Estimated by a model fitted to DFT

Compound, Functional, Remark, Result
trigonal Ti6O(0001)/orthorhombic PdSi(011) junction, ML-predicted r²SCAN+rVV10, -, work of separation (WoS) 3.84 J/m²
cubic V3Ge(111)/α-Ga(001) junction, ML-predicted r²SCAN+rVV10, -, work of separation (WoS) 3.5 J/m²
γ-Ni(100)/C49 ZrSi2(010) junction, ML-predicted r²SCAN+rVV10, -, work of separation (WoS) 5.02 J/m²
Pb(111)/BaWO4(101) interface, ML-predicted r²SCAN+rVV10, this method failed a lab check: a work of adhesion's change between two substrates, interfacial cleavage energy 0.38 J/m²
cubic CoSi2(110)/chalcopyrite AgInTe2(110) junction, ML-predicted r²SCAN+rVV10, this method failed a lab check: work of separation, work of separation (WoS) 1.31 J/m²
tetragonal Mo2B(101)/tetragonal Rb2CaH4(001) junction, ML-predicted r²SCAN+rVV10, this method failed a lab check: work of separation, work of separation (WoS) 0.92 J/m²
cubic YP(100)/cubic Ta3Al2C(110) junction, ML-predicted r²SCAN+rVV10, -, work of separation (WoS) 2.12 J/m²
antiferroelectric PbZrO3(001)/tetragonal ZnSnAs2(100) junction, ML-predicted r²SCAN+rVV10, -, work of separation (WoS) 1.12 J/m²
R-3m Sr2NBr(10-11) on R-3m KLaO2(10-14), ML-predicted r²SCAN+rVV10, -, work of separation (WoS) 0.4 J/m²
hexagonal Tc(10-10)/hexagonal LaSeF(10-10) junction, ML-predicted r²SCAN+rVV10, this method failed a lab check: work of separation, work of separation (WoS) 0.73 J/m²
Ga(010)/α-cristobalite-structured SiO2(001) interface, ML-predicted r²SCAN+rVV10, this method failed a lab check: a work of adhesion's change between two substrates, interfacial cleavage energy 1.6 J/m²
C49 ZrSi2(001)/cubic YZn(110) junction, ML-predicted r²SCAN+rVV10, -, work of separation (WoS) 2.79 J/m²
cubic Mg2Sn(110)/rhombohedral Sr2NBr(10-14) junction, ML-predicted r²SCAN+rVV10, -, work of separation (WoS) 0.71 J/m²
monoclinic Cu6Sn5(100)/orthorhombic Pd3B(110) junction, ML-predicted r²SCAN+rVV10, -, work of separation (WoS) 2.6 J/m²
hexagonal WC(11-20)/L12 ThRh3(100) junction, ML-predicted r²SCAN+rVV10, -, work of separation (WoS) 5.06 J/m²
cubic LuRh2(111)/body-centered cubic W(110) junction, ML-predicted r²SCAN+rVV10, -, work of separation (WoS) 5.36 J/m²
cubic SrTl(110)/trigonal Sc2C(10-10) junction, ML-predicted r²SCAN+rVV10, -, work of separation (WoS) 1.6 J/m²
Sr(111)/LiYF4(112) interface, ML-predicted r²SCAN+rVV10, this method failed a lab check: a work of adhesion's change between two substrates, interfacial cleavage energy 0.51 J/m²
Ir(001)/Mo2B(101) interface, ML-predicted r²SCAN+rVV10, "this method has passed no lab check, and failed one on pairs that react", interfacial cleavage energy 6.04 J/m²
Sb(0001)/Mg-ended KMgF3(001) interface, ML-predicted r²SCAN+rVV10, this method failed a lab check: a work of adhesion's change between two substrates, interfacial cleavage energy 0.22 J/m²
hexagonal Nb2AlC(0001)/tetragonal CaMoO4(101) junction, ML-predicted r²SCAN+rVV10, this method failed a lab check: work of separation, work of separation (WoS) 1.99 J/m²
Cu(111)/HfSi2(101) interface, ML-predicted r²SCAN+rVV10, "this method has passed no lab check, and failed one on pairs that react", interfacial cleavage energy 2.95 J/m²
β-ZrMo2O8(20-1)/ε-GaSe(0001) junction, ML-predicted r²SCAN+rVV10, -, work of separation (WoS) 0.25 J/m²
Fm-3m TaN(100) on P212121 Ag2GeO3(001), ML-predicted r²SCAN+rVV10, this method failed a lab check: work of separation, work of separation (WoS) 2.21 J/m²
Cmcm CaSO4(001) on C2/c Nb2O5(001), ML-predicted r²SCAN+rVV10, -, work of separation (WoS) 0.56 J/m²
hexagonal ZrNi3(0001)/zinc-blende AgI(111)B junction, ML-predicted r²SCAN+rVV10, this method failed a lab check: work of separation, work of separation (WoS) 1.61 J/m²
hexagonal Zr(10-10)/t-HfO2(101) junction, ML-predicted r²SCAN+rVV10, this method failed a lab check: work of separation, work of separation (WoS) 1.99 J/m²
γ-Ni(111)/monoclinic Ag2SiS3(001) junction, ML-predicted r²SCAN+rVV10, this method failed a lab check: work of separation, work of separation (WoS) 1.33 J/m²
R-3m PtCoO2(0001) on P63/mmc Pm(0001), ML-predicted r²SCAN+rVV10, -, work of separation (WoS) 5.77 J/m²
hexagonal MoC(10-10)/cubic PbS(100) junction, ML-predicted r²SCAN+rVV10, this method failed a lab check: work of separation, work of separation (WoS) 1.24 J/m²
orthorhombic Si2N2O(110)/monoclinic ScNbO4(110) junction, ML-predicted r²SCAN+rVV10, -, work of separation (WoS) 2.08 J/m²
cubic ZnS(110)/rhombohedral RbSmO2(10-14) junction, ML-predicted r²SCAN+rVV10, -, work of separation (WoS) 0.66 J/m²